According to ML-r2SCAN with hybrid band edges, the amorphous Ru0.2Ti0.8O2/GaN insulator-semiconductor interface (remark: a learned potential made the glass; this method failed a lab check) has a conduction-band edge of Ti0.8Ru0.2O2 above that of GaN of 0.52 eV.
According to ML-r2SCAN with hybrid band edges, the amorphous Hf0.8Ba0.2O1.8/Ge insulator-semiconductor interface (remark: a learned potential made the glass; this method failed a lab check) has a conduction-band edge of Hf0.8Ba0.2O1.8 above that of Ge of 2.80 eV.
According to ML-r2SCAN with hybrid band edges, the amorphous SiN0.8O0.8/InAlAs2 insulator-semiconductor interface (remark: a learned potential made the glass; this method failed a lab check) has a conduction-band edge of Si1O0.8N0.8 above that of InAlAs2 of 2.68 eV.
According to ML-r2SCAN with hybrid band edges, the amorphous Lu0.6Al0.4O1.29N0.14/single-layer MoS2 insulator-semiconductor interface (remark: a learned potential made the glass; this method failed a lab check) has a conduction-band edge of Lu0.6Al0.4O1.29N0.14 above that of MoS2 of 2.91 eV.
At the ML-r2SCAN with hybrid band edges level, the amorphous Hf0.8Y0.2O1.9/InGaAs2 insulator-semiconductor interface (remark: a learned potential made the glass; this method failed a lab check) shows a conduction-band edge of Hf0.8Y0.2O1.9 above that of InGaAs2 of 2.87 eV.
According to ML-r2SCAN with hybrid band edges, the amorphous Dy0.9Al0.1O1.09N0.27/single-layer WSe2 insulator-semiconductor interface (remark: a learned potential made the glass; this method failed a lab check; 4f levels left out) has a conduction-band edge of Dy0.9Al0.1O1.09N0.27 above that of WSe2 of 2.40 eV.
At the ML-r2SCAN with hybrid band edges level, the amorphous SiO/4H-SiC insulator-semiconductor interface (remark: a learned potential made the glass; this method failed a lab check) shows a conduction-band edge of SiO above that of 4H-SiC of 1.39 eV.
At the ML-r2SCAN with hybrid band edges level, the amorphous Hf0.8Ge0.2O1.45N0.36/single-layer MoTe2 insulator-semiconductor interface (remark: a learned potential made the glass; this method failed a lab check) shows a conduction-band edge of Hf0.8Ge0.2O1.45N0.36 above that of MoTe2 of 1.36 eV.
According to ML-r2SCAN with hybrid band edges, the amorphous Al0.6B0.4O1.5/single-layer MoTe2 insulator-semiconductor interface (remark: a learned potential made the glass; this method failed a lab check) has a conduction-band edge of Al0.6B0.4O1.5 above that of MoTe2 of 2.01 eV.
At the ML-r2SCAN with hybrid band edges level, the amorphous SrTiO3/Ge insulator-semiconductor interface (remark: a learned potential made the glass; this method failed a lab check) shows a conduction-band edge of SrTiO3 above that of Ge of 2.34 eV.
According to ML-r2SCAN with hybrid band edges, the amorphous Ta0.7Ca0.3O1.25N0.53/3C-SiC insulator-semiconductor interface (remark: a learned potential made the glass; this method failed a lab check) has a conduction-band edge of Ta0.7Ca0.3O1.25N0.53 above that of 3C-SiC of 1.31 eV.
At the ML-r2SCAN with hybrid band edges level, the amorphous Pr2O3/SiGe insulator-semiconductor interface (remark: a learned potential made the glass; this method failed a lab check; 4f levels left out) shows a conduction-band edge of Pr2O3 above that of SiGe of 1.95 eV.
At the ML-r2SCAN with hybrid band edges level, the amorphous Ta0.8Tl0.2O2.3/4H-SiC insulator-semiconductor interface (remark: a learned potential made the glass; this method failed a lab check) shows a conduction-band edge of Ta0.8Tl0.2O2.3 above that of 4H-SiC of 0.31 eV.
At the ML-r2SCAN with hybrid band edges level, amorphous Nb1O1.52N0.65 on InGaP2 (remark: a learned potential made the glass; this method failed a lab check) shows a conduction-band edge of Nb1O1.52N0.65 above that of InGaP2 of 0.21 eV.
At the ML-r2SCAN with hybrid band edges level, the amorphous Ge0.8Sr0.2O1.8/GaN insulator-semiconductor interface (remark: a learned potential made the glass; this method failed a lab check) shows a conduction-band edge of Ge0.8Sr0.2O1.8 above that of GaN of 1.13 eV.
At the ML-r2SCAN with hybrid band edges level, amorphous Zn0.9Si0.1O1.1 on 4H-SiC (remark: a learned potential made the glass; this method failed a lab check) shows a conduction-band edge of Zn0.9Si0.1O1.1 above that of 4H-SiC of -1.46 eV.
According to ML-r2SCAN with hybrid band edges, the amorphous Lu0.8Hf0.2S1.6/Ge insulator-semiconductor interface (remark: a learned potential made the glass; this method failed a lab check) has a conduction-band edge of Lu0.8Hf0.2S1.6 above that of Ge of 1.82 eV.
According to ML-r2SCAN with hybrid band edges, the amorphous AlLuO3/GaN insulator-semiconductor interface (remark: a learned potential made the glass; this method failed a lab check) has a conduction-band edge of AlLuO3 above that of GaN of 1.92 eV.
According to ML-r2SCAN with hybrid band edges, the amorphous Mg0.5Y0.5O1.71N0.19/single-layer MoS2 insulator-semiconductor interface (remark: a learned potential made the glass; this method failed a lab check) has a conduction-band edge of Mg0.5Y0.5O1.71N0.19 above that of MoS2 of 2.97 eV.
According to ML-r2SCAN with hybrid band edges, the amorphous La0.8Ba0.2O0.85N0.37/GaN insulator-semiconductor interface (remark: a learned potential made the glass; this method failed a lab check) has a conduction-band edge of La0.8Ba0.2O0.85N0.37 above that of GaN of 0.31 eV.
According to ML-r2SCAN with hybrid band edges, the amorphous Ga0.8Sc0.2O1.09N0.27/4H-SiC insulator-semiconductor interface (remark: a learned potential made the glass; this method failed a lab check) has a conduction-band edge of Ga0.8Sc0.2O1.09N0.27 above that of 4H-SiC of -0.78 eV.
At the ML-r2SCAN with hybrid band edges level, the amorphous Ti0.6Hf0.4O1.45P0.36/4H-SiC insulator-semiconductor interface (remark: a learned potential made the glass; this method failed a lab check) shows a conduction-band edge of Ti0.6Hf0.4O1.45P0.36 above that of 4H-SiC of -0.17 eV.
According to ML-r2SCAN with hybrid band edges, the amorphous Si0.5Sm0.5O1.27N0.32/GaN insulator-semiconductor interface (remark: a learned potential made the glass; this method failed a lab check; 4f levels left out) has a conduction-band edge of Si0.5Sm0.5O1.27N0.32 above that of GaN of 2.23 eV.
At the ML-r2SCAN with hybrid band edges level, amorphous BeO on GaSb (remark: a learned potential made the glass; this method failed a lab check) shows a conduction-band edge of BeO above that of GaSb of 3.73 eV.